Estimated by a model fitted to DFT

Cmcm BaPd(010) on P3121 BeF2(10-11) / ML-r2SCAN+rVV10 (remark: this method failed a lab check: work of separation) / interfacial work of separation: 0.88 J m-2
Hf5Al3N(10-10)/TbMg(100) interface / ML-r2SCAN+rVV10 / interfacial work of separation: 2.55 J m-2
ScRh3(111)/Mo2GaC(0001) interface / ML-r2SCAN+rVV10 / interfacial work of separation: 5.05 J m-2
Pnma PtSi(101) on Cmce P(010) / ML-r2SCAN+rVV10 (remark: this method failed a lab check: work of separation) / interfacial work of separation: 1 J m-2
NbAs(101)/CaPtO3(001) interface / ML-r2SCAN+rVV10 (remark: this method failed a lab check: work of separation) / interfacial work of separation: 2.07 J m-2
NbTe4(100)/YZn(110) interface / ML-r2SCAN+rVV10 / interfacial work of separation: 1.82 J m-2
Cu(111) on Al2SiO5(101) (andalusite structure) / ML-r2SCAN+rVV10 (remark: this method failed a lab check: a work of adhesion's change between two substrates) / interfacial work of separation: 0.88 J m-2
ZrW2(111)/Fe(110) interface / ML-r2SCAN+rVV10 / interfacial work of separation: 5.42 J m-2
RbLaO2(10-14)/YN(100) interface / ML-r2SCAN+rVV10 / interfacial work of separation: 0.65 J m-2
Bi(0001) on top of Mo-terminated A15-type Mo3Si(001) / ML-r2SCAN+rVV10 (remark: this method has passed no lab check, and failed one on pairs that react) / interfacial work of separation: 2.03 J m-2
BeSe(110)/Zn3Mo2O9(001) interface / ML-r2SCAN+rVV10 / interfacial work of separation: 0.7 J m-2
Pnma GeS(100) on R3m ZrCl2(0001) / ML-r2SCAN+rVV10 / interfacial work of separation: 0.24 J m-2
TaSi2(0001)/cubic CdS(111)A interface / ML-r2SCAN+rVV10 (remark: this method failed a lab check: work of separation) / interfacial work of separation: 1.24 J m-2
CuRhO2(10-14)/Pr2O2Te(101) interface / ML-r2SCAN+rVV10 / interfacial work of separation: 1.53 J m-2
BeO(0001)A/Mg4Nb2O9(0001) interface / ML-r2SCAN+rVV10 / interfacial work of separation: 2.93 J m-2
KF(100)/Ca4Bi2O(001) interface / ML-r2SCAN+rVV10 / interfacial work of separation: 0.46 J m-2
TiSb2(101)/In(101) interface / ML-r2SCAN+rVV10 / interfacial work of separation: 1.17 J m-2
TiAl(101)/LaSF(001) interface / ML-r2SCAN+rVV10 (remark: this method failed a lab check: work of separation) / interfacial work of separation: 1.38 J m-2
F-43m CdSe(111)A on R-3 ZnGeO3(0001) / ML-r2SCAN+rVV10 / interfacial work of separation: 0.61 J m-2
Ru5Si3(010)/Sb(01-15) interface / ML-r2SCAN+rVV10 / interfacial work of separation: 2.25 J m-2
Sr(111) on ScB2(10−11) (aluminium diboride structure) / ML-r2SCAN+rVV10 (remark: this method has passed no lab check, and failed one on pairs that react) / interfacial work of separation: 1.56 J m-2
Mo2B(101)/HfSi2(001) interface / ML-r2SCAN+rVV10 / interfacial work of separation: 4.13 J m-2
V3S(100)/Li3Sb(100) interface / ML-r2SCAN+rVV10 (remark: this method failed a lab check: work of separation) / interfacial work of separation: 1.95 J m-2
HfRu(110)/TiW(100) [bcc (100)] interface / ML-r2SCAN+rVV10 / interfacial work of separation: 4.2 J m-2
LaOBr(001)/SrN6(001) interface / ML-r2SCAN+rVV10 / interfacial work of separation: 0.31 J m-2
NbIr(101)/TiB(101) interface / ML-r2SCAN+rVV10 / interfacial work of separation: 4.46 J m-2
Ru(0001) on KTaO3(110) (cubic perovskite structure) / ML-r2SCAN+rVV10 (remark: this method failed a lab check: a work of adhesion's change between two substrates) / interfacial work of separation: 1.12 J m-2
ZnGa2O4(100)/CsCl(100) interface / ML-r2SCAN+rVV10 / interfacial work of separation: 0.99 J m-2
Fm-3m Co(111) on P63/mmc Ru2B3(10-10) / ML-r2SCAN+rVV10 / interfacial work of separation: 4.46 J m-2
I4/mcm Ni2B(101) on P63/mmc NiSb(10-10) / ML-r2SCAN+rVV10 / interfacial work of separation: 2.55 J m-2
Pm-3m BaZrO3(100) on P42/mnm GeO2(100) / ML-r2SCAN+rVV10 / interfacial work of separation: 0.84 J m-2
Pt(110)/Cu2SiSe3(010) interface / ML-r2SCAN+rVV10 (remark: this method failed a lab check: work of separation) / interfacial work of separation: 2.39 J m-2